Estimates, from a fitted model

For each compound: ML-estimated forbidden gap [eV]; ML-estimated thermal conductivity λ [W/(m K)]; ML-estimated formation enthalpy [eV/atom]; ML-estimated bulk modulus B [gigapascals]; ML-estimated shear modulus [GPa]
NdEuCu0.9Tl0.1S3: 1.77, 1.23, -1.92, 59, 31.8
Tb6Br6.3Cl0.7: 0.70, 1.10, -1.70, 32.8, 17.6
Li2Al2GeS6: 3.83, 2.73, -1.18, 33.9, 20.1
YHoZn2O5: 4.02, 4.62, -2.97, 140, 59
K3OCl: 3.21, 1.62, -1.67, 23.1, 13.4
LuNdO3: 5.43, 2.43, -3.83, 159, 78
ZnSc2S3.2Se0.8: 1.88, 2.90, -1.80, 80, 32.4
Zn2InAgSe4: 1.42, 1.80, -0.64, 53, 20.6
KBi3O5: 2.77, 1.45, -1.37, 32.3, 20.2
In0.44Ga0.56P: 1.99, 16.9, -0.45, 79, 43.0
Bi2Se4Hg (C2/m): 0.66, 0.61, -0.30, 39.3, 15.2
Rb2Ge2Hg3Te8: 1.13, 0.372, -0.39, 17.1, 8.9
CuGaHgTe3: 0.69, 1.16, -0.28, 46.8, 20.5
Sr2MgSe2Br2: 3.45, 1.01, -2.14, 36.9, 20.6
BeZnGe2As4: 1.36, 12.9, -0.20, 73, 48.5
Bi2Se2.94S0.06: 0.42, 0.94, -0.28, 39.9, 19.1
Ge0.96Si0.04O2 (Pbcn, #60): 4.87, 21.8, -1.99, 258, 145
Sr3Ca0.2Ba0.8S4: 3.89, 3.06, -2.42, 53, 32.0
Cd0.21Hg2.79AsSe4I: 2.07, 0.310, -0.25, 26.0, 12.0
LiSbAs2Se5: 1.23, 0.71, -0.37, 27.1, 14.0
ordered SbSi0.5Ge0.5S3: 1.91, 1.13, -0.46, 22.4, 13.6
SrGa2GeS6 (P1, #1): 3.29, 1.02, -1.14, 43.5, 22.4
CsTaN2: 2.53, 4.20, -1.03, 66, 31.0
Cd9In8Sb2As12: 0.30, 2.44, -0.18, 55, 23.1